crystal	method	remark	work of separation [J/m²]
LuIr2(111)/AlF3(01-12) interface	ML-r2SCAN+rVV10	this method failed a lab check	1.23
CaAg(010)/CaCd2As2(0001) interface, fit 2	ML-r2SCAN+rVV10	this method failed a lab check	1.30
Pd4S(001)/BaSnO3(100) interface	ML-r2SCAN+rVV10	this method failed a lab check	1.98
Ba3P4(010)/Bi2O2Se(112) interface, fit 2	ML-r2SCAN+rVV10	this method failed a lab check	0.89
NaF(100)/HfGeO4(001) interface	ML-r2SCAN+rVV10	this method failed a lab check	0.56
Pca21 PtGeSe(010) on Pm-3m HfRu(110), fit 3	ML-r2SCAN+rVV10	this method failed a lab check	2.83
CaHCl(001)/PbS(100) interface	ML-r2SCAN+rVV10	this method failed a lab check	0.32
K2PdCl6(111)/HgCdTe2(100) [zincblende (110)] interface	ML-r2SCAN+rVV10	this method failed a lab check	0.27
NaF(100)/Y2SiO5(10-1) interface	ML-r2SCAN+rVV10	this method failed a lab check	0.63
WB2(10-12)/MnO2(100) interface	ML-r2SCAN+rVV10	this method failed a lab check	3.14
SnS2(0001)/Si(110) interface	ML-r2SCAN+rVV10	this method failed a lab check	1.49
Fm-3m Ag(100) on P63/mmc Zr3Al3C5(0001)	ML-r2SCAN+rVV10	this method failed a lab check	2.24